# ML estimates for possibly hypothetical materials (not simulated directly)

Within ML-r2SCAN+rVV10 with HSE06 band edges, a RhSi(110) (P2<sub>1</sub>3)/RuSi(110) (P2<sub>1</sub>3) Schottky contact (remark: this method failed a lab check) is found to have an electron injection barrier of 0.42 eV.
Within ML-r2SCAN+rVV10 with HSE06 band edges, a WSi<sub>2</sub>(101) (I4/mmm)/Ba<sub>2</sub>CaWO<sub>6</sub>(112) (I4/m) Schottky contact (remark: this method failed a lab check) is found to have an electron injection barrier of 0.42 eV.
a LuRh<sub>2</sub>(100) (Fd-3m)/ThSiO<sub>4</sub>(110) (I4<sub>1</sub>/amd) Schottky contact, lattice match 3 was studied in ML-r2SCAN+rVV10 with HSE06 band edges (remark: this method failed a lab check), where its electron injection barrier equals 2.07 eV.
Within ML-r2SCAN+rVV10 with HSE06 band edges, a NiSb(10-11) (P6<sub>3</sub>/mmc)/GaN(11-20) (P6<sub>3</sub>mc) Schottky contact (remark: this method failed a lab check) is found to have an electron injection barrier of 1.21 eV.
a V<sub>3</sub>B<sub>2</sub>(201) (P4/mbm)/LaAlO<sub>3</sub>(10-14) (R-3c) Schottky contact was studied in ML-r2SCAN+rVV10 with HSE06 band edges (remark: this method failed a lab check), where its electron injection barrier equals 1.15 eV.
Within ML-r2SCAN+rVV10 with HSE06 band edges, a MnSb(10-10) (P6<sub>3</sub>/mmc)/CuAlSe<sub>2</sub>(110) (I-42d) Schottky contact (remark: this method failed a lab check) is found to have an electron injection barrier of 1.12 eV.
Fm-3m Al(100) on I4/mmm PbF4(001) was studied in ML-r2SCAN+rVV10 with HSE06 band edges (remark: this method failed a lab check), where its electron injection barrier equals -0.13 eV.
Within ML-r2SCAN+rVV10 with HSE06 band edges, a NbAs(103) (I4<sub>1</sub>md)/InGaAs<sub>2</sub>(100) (P-4m2) [zincblende (110)] Schottky contact (remark: this method failed a lab check) is found to have an electron injection barrier of 0.06 eV.